Estimated by a model fitted to DFT

Formula  Symmetry  System  Functional  Result
GeO2  P3121  S migration by the interstitial mechanism, α-quartz, charge -2  surrogate r2SCAN  activation energy for migration 0.51 eV
TiO2  -  Ni on interstitial sites in the 0 charge state, rutile  ML-estimated r2SCAN  diffusion barrier 0.56 eV
4H-SiC  -  Cu atom at an interstitial site with charge -1  surrogate HSE06  migration barrier 1.23 eV
Si2N2O  -  S on interstitial sites in charge state +2, orthorhombic  ML-predicted r2SCAN  migration barrier 0.9 eV
C  Fd-3m  S(C) diffusing via V(C), q = -1, diamond-cubic  ML-predicted r2SCAN  activation energy for migration 7.36 eV
ZrO2  P21/c  migration of interstitial Na, monoclinic, charge +1  ML-estimated r2SCAN  migration barrier 2.36 eV
zinc-blende ZnS  -  Ta on interstitial sites [+2]  surrogate r2SCAN  migration barrier 1.16 eV
CdTe  -  interstitial vanadium diffusion, +2 charge state  ML-predicted r2SCAN  migration barrier 0.97 eV
Al2O3  C2/m  interstitial S diffusion, θ-phase, charge +2  surrogate HSE06  energy barrier for diffusion (excluding formation) 0.73 eV